Surrogate-model predictions

bismuth diselenide (100)/magnesium fluoride (110) stack by ML-r²SCAN+rVV10 => work of separation 0.38 J/m2
Ba2ZnO3(001)/zinc aluminate (100) stack by ML-r²SCAN+rVV10 => work of separation 2.27 J/m2